These calculated values have been blurred a little, so none is exact

According to approximate HSE06, P on N's site next to interstitial H in wurtzite GaN (P63mc) has a binding energy (positive if they attract) (P_N(0) + H_i(+1) → P_N–H_i(+1)) of 0.38 eV. According to approximate HSE06, the N_C-Va_Si complex in 3C-SiC (F-43m, No. 216) (remark: v_Si can rearrange into a lower defect) has a binding energy (positive if they attract) (N_C(+1) + v_Si(-1) + e⁻ → N_C–v_Si(-1)) of 2.22 eV. At the approximate HSE06 level, the As_C-N_C complex in C (Fd-3m, No. 227) shows a binding energy (positive if they attract) (between neutral defects) of 2.89 eV. At the approximate HSE06 level, the Al_Zn-Va_Ga complex in InGaZnO4 (P2/m, No. 10) (compositionally ordered alloy) (remark: Al_Zn–v_Ga(-2) can rearrange into a lower defect; Al_Zn–v_Ga can rearrange into a lower defect; v_Ga can rearrange into a lower defect) shows a binding energy (positive if they attract) (Al_Zn(+1) + v_Ga(-3) → Al_Zn–v_Ga(-2)) of 1.61 eV. According to approximate HSE06, the Ge_Si-Va_Si complex in low quartz (SiO2) (remark: Ge_Si–v_Si(-2) can rearrange into a lower defect; Ge_Si–v_Si(-2) may not be converged; Ge_Si–v_Si can rearrange into a lower defect; the host may rearrange around v_Si(-2)) has a binding energy (positive if they attract) (Ge_Si(0) + v_Si(-2) → Ge_Si–v_Si(-2)) of 0.87 eV. At the approximate HSE06 level, Al on Hf's site next to a vacancy of O in monoclinic HfO2 (P21/c) shows a binding energy (positive if they attract) (Al_Hf(-1) + v_O(-1) → Al_Hf–v_O(-2)) of 0.08 eV. According to approximate HSE06, Ge on Ga's site next to Ge on Ga's site in β-Ga2O3 (C2/m) has a binding energy (positive if they attract) (between neutral defects) of -0.3 eV. According to approximate HSE06, the Al_Hf-Mg_Hf complex in HfZrO4 (Pc, No. 7) (compositionally ordered alloy) (remark: the host may rearrange around Al_Hf–Mg_Hf(+1); a lower state of Al_Hf–Mg_Hf(+1) may be missing; the host may rearrange around Mg_Hf(+1); a lower state of Mg_Hf(+1) may be missing) has a binding energy (positive if they attract) (Al_Hf(0) + Mg_Hf(+1) → Al_Hf–Mg_Hf(+1)) of 1.35 eV. At the approximate HSE06 level, the Zr_La-Va_La complex in hexagonal La2O3 (remark: the host may rearrange around Zr_La–v_La(0); the host may rearrange around v_La(-1)) shows a binding energy (positive if they attract) (Zr_La(+1) + v_La(-1) → Zr_La–v_La(0)) of 0.98 eV. According to approximate HSE06, the Al_Si-Ti_Si complex in β-Si3N4 has a binding energy (positive if they attract) (Fermi level at the conduction band's bottom) of -1 eV. At the approximate HSE06 level, the Mg_Al-Va_La complex in rhombohedral perovskite LaAlO3 (remark: the host may rearrange around Mg_Al–v_La(0)) shows a binding energy (positive if they attract) (Mg_Al(0) + v_La(0) → Mg_Al–v_La(0)) of 1.16 eV. At the approximate HSE06 level, Ga on In's site next to Zr on In's site in bixbyite In2O3 (Ia-3) shows a binding energy (positive if they attract) (Ga_In(0) + Zr_In(+1) → Ga_In–Zr_In(+1)) of 0.21 eV. According to approximate HSE06, the P_Si-H_i complex in zircon-type ZrSiO4 has a binding energy (positive if they attract) (Fermi level at mid-gap) of -0.29 eV. According to approximate HSE06, the Al_Mg-Va_Mg complex in rocksalt MgO has a binding energy (positive if they attract) (Al_Mg(+1) + v_Mg(-1) → Al_Mg–v_Mg(0)) of 0.1 eV. According to approximate HSE06, the Ca_Al-Zn_Al complex in wurtzite AlN has a binding energy (positive if they attract) (between neutral defects) of 0.71 eV. At the approximate HSE06 level, the Al_Ge-S_Ge complex in diamond-cubic Ge shows a binding energy (positive if they attract) (Al_Ge(-1) + S_Ge(+2) → Al_Ge–S_Ge(+1)) of 1.27 eV.